In place of calculations or measurements, all entries below give a machine-learned model's estimate of what the named method would yield. Some random noise has been added.

In this work, the interfacial work of separation (both surfaces relaxed, impurity retained by the one that binds it more strongly) for the Rh(001)/Ga2O3(11-20) (corundum structure) interface with 1 ML of O (remark: not checked against measurements) at the surrogate r2SCAN level is 0.2 J/m2.
The surrogate HSE06 prediction for the binding energy (drop in energy from two distant neutral defects to one neutral pair) of the S_i defect immediately neighbouring the Ag_Si substitutional defect in silicon is 1.5 eV.
Here the work of separation for a layer of Al(001) on a substrate of β-gallia-type Ga2O3(010) with B at an areal density of 5.8 nm^-2 sandwiched between them (remark: not checked against measurements) is given by surrogate r2SCAN as 1.9 J/m2.
In the surrogate r2SCAN+rVV10 description of an overlayer of Fe(110) on Zr-ended aluminium diboride-type ZrB2(0001) with a sheet density of 5.8e14 F atoms per cm² at the buried interface (remark: this method has passed no lab check, and failed one on pairs that react), the separation energy per unit area (after relaxation, impurity kept on the side that minimizes the energy) is 1.74 J/m².
In this work, the neutral binding energy (referenced to the two isolated neutral defects, positive if pairing is favoured) for Nb at an interstitial site in the first coordination shell of the Fe_i defect in GaSb at the surrogate HSE06 level is 2.3 eV.
The surrogate r2SCAN+rVV10 number for the relaxed separation energy per unit area of an interface holding Mn at a coverage of 1/2 ML between Au(001) and CrB-type VB(111) (remark: this method has passed no lab check, and failed one on pairs that react) is about 3.70 J/m2.
The surrogate r2SCAN+rVV10 data give the relaxed work of separation for the Ir(001)/rutile-type TiO2(100) stack with Cr at an areal density of 7.4 nm^-2 between the layers (remark: this method failed a lab check: a work of adhesion's change between two substrates) as 2.55 J/m2.
The entry for C on the Si sublattice at the V3Si (A15)/SiGe(001) interface (remark: an idealized interface) records the surrogate r2SCAN segregation energy (minimum dopant energy over interface sites minus its energy within the semiconductor) as -1.98 eV.
In the case of an interface holding Mg at an areal density of 9.6 nm^-2 between Ag(111) and TiO2(110) (rutile structure) (remark: not checked against measurements), the interfacial work of separation from surrogate r2SCAN is 1.8 J/m².
With surrogate r2SCAN, the film-substrate work of separation (including relaxation, with the impurity remaining on the surface where it is more stable) for the Tl(0001)/Al-ended aluminium diboride-type AlB2(0001) boundary decorated with 7.2e14 atoms/cm² of C (remark: not checked against measurements) is about 1.00 J/m2.
Result for the first-neighbour pair formed by In at a site normally held by Ge and a single Bi atom replacing Ge in Ge, surrogate HSE06 level, binding energy (cost of moving the two defects far apart, all species neutral): 1.1 eV.
Note on a single Se atom replacing Si at the interface of amorphous SnO2 on Si(001) (remark: an idealized interface; a learned potential made the glass): dopant segregation energy (positive if the dopant prefers the semiconductor interior to every interface site) with surrogate r2SCAN is -1.1 eV.
[surrogate r2SCAN] The best-site segregation energy (interface minus semiconductor interior) for one Ge atom in place of a host Si atom at the PtGe2 (CaCl2 type)/Si(110) interface (remark: an idealized interface) is about -0.2 eV.
Property: total association energy (energy released when the vacancy and all dopants come together, all species neutral); system: a cluster of one In and two P substituted next to a vacancy in silicon; surrogate HSE06 value: 5.2 eV.
